Values estimated by a neural network for possibly hypothetical materials (not first-principles results).

With ML-r2SCAN+U, we obtain for Ni2O(O2) (space group R-3m, No. 166) (300 K) a lattice thermal conductivity along [001] of 11.4 W/m·K.
Calculations on Na2ZnGeS4 (space group I-4, No. 82) (300 K) with ML-r2SCAN yield a lattice thermal conductivity along [001] of 1.66 W/m·K.
Calculations on CaNi(SeO3)2 (space group C2/c) (at 300 K) with ML-r2SCAN+U yield a lattice thermal conductivity along [001] of 3.37 W/m·K.
Calculations on Ba3LaAlS6 (space group R-3c, No. 167) (300 K) with ML-r2SCAN+rVV10 yield a lattice thermal conductivity along [001] of 2.79 W/m·K.
Calculations on CrTa2O5N (space group Pmn21) (at 300 K) with ML-r2SCAN+U yield a lattice thermal conductivity along [001] of 12.6 W/m·K.
With ML-r2SCAN, we obtain for CrO3 (space group Pna21, No. 33) (300 K) a lattice thermal conductivity along [001] of 1.51 W/m·K.
Calculations on Ba2Na4HfGeO8 (space group C2/c, No. 15) (300 K) with ML-r2SCAN yield a lattice thermal conductivity along [001] of 1.67 W/m·K.
With ML-r2SCAN+U, we obtain for V2O5 (space group Pmmn, No. 59) (300 K) a lattice thermal conductivity along [001] of 2.98 W/m·K.
With ML-r2SCAN, we obtain for Ba3Sc2MoO9 (space group P63mc, No. 186) (300 K) a lattice thermal conductivity along [001] of 2.29 W/m·K.
Calculations on BaMgIn4O8 (space group C2/c, No. 15) (300 K) with ML-r2SCAN yield a lattice thermal conductivity along [001] of 3.12 W/m·K.
With ML-r2SCAN, we obtain for PbCe2Si2S8 (space group Cc, No. 9) (300 K) a lattice thermal conductivity along [001] of 0.80 W/m·K.
With ML-r2SCAN+rVV10, we obtain for Na2Zn5AsP3 (space group Amm2, No. 38) (300 K) a lattice thermal conductivity along [001] of 0.92 W/m·K.